ML estimates for known or invented materials (not calculations)

Crystal & Space group & Case & Theory & Remark & Result \\
\hline
RbSnBi(100) slab & Imm2, #44 & - & ML-r²SCAN & - & ionization potential 3.44 eV \\
WOC & P-3m1 & - & ML-r2SCAN+rVV10 & - & average linear thermal expansion coefficient at 300 K 5.2 ppm/K \\
Pt(001) on NiGe(210) (MnP structure) & - & - & ML-r2SCAN+rVV10 & this method failed a lab check & work of separation (WoS) 3.59 J/m2 \\
Ir(111) in contact with Ta2O5(100) & - & - & ML-r2SCAN+rVV10 with HSE06 band edges & - & Ec − EF at the interface 1.32 eV \\
AgGaSiS4 & I-4, #82 & substitutional Mg impurity at the Ga site & ML-HSE & further charges may be stable & (0/-1) thermodynamic transition level above the valence band edge 0.35 eV \\
a-Mo–Al–Fe (82 at.% Mo, 11 at.% Al and 7 at.% Fe) & - & - & ML-r²SCAN & a learned potential made the glass & formation energy 0.25 eV atom⁻¹ \\
Cd5SeS4 & R3m & Li on Cd's site, in the growth that favours it most & ML-r2SCAN+rVV10 with HSE06 band edges & further charges may be stable & defect formation energy E^f for a mid-gap Fermi level 0.29 eV \\
monolayer BiOCl contacted by Au(110) & - & - & ML-r2SCAN+rVV10 with HSE06 band edges & this method failed a lab check & Ec − EF at the interface -0.09 eV \\
non-crystalline SiZrAlOx (Si:Zr:Al = 54:41:5) & - & - & ML-r2SCAN+rVV10 & a learned potential made the glass & material density 3.50 g cm⁻³ \\
Pd4GaSn2 & P1, #1 & - & ML-r²SCAN & - & r2SCAN plasma frequency 4.10 eV \\
Ge/Al0.9375Ga0.0625As on GaAs(001) & - & - & ML-HSE06 + spin-orbit coupling & this method failed a lab check & CBO (Al0.9375Ga0.0625As − Ge) 0.01 eV \\
arsenic telluride(110) slab & Pccn, #56 & from the bulk band edges & ML-HSE & - & ionization potential 4.98 eV \\
Pnma Ru2Si(100) on Ibam SiS2(110) & - & - & ML-r2SCAN+rVV10 with HSE06 band edges & this method failed a lab check & Ec − EF at the interface 1.49 eV \\
BaCa3Mg2Zn4Ag12 & R-3m, #166 & - & ML-r²SCAN & - & modulus of rigidity (G) 21.4 GPa \\
monolayer PbI2 contacted by Pb(111) & - & - & ML-r2SCAN+rVV10 with HSE06 band edges & this method failed a lab check & Ec − EF at the interface -0.30 eV \\
interface of In0.25Al0.75P0.4375Sb0.5625 with InGaAs (In content 62.5%), (001) orientation, at the in-plane lattice constant of InAs0.25P0.75 & - & - & ML-HSE06 + spin-orbit coupling & this method failed a lab check & CBO (In0.625Ga0.375As − In0.25Al0.75P0.4375Sb0.5625) -0.97 eV \\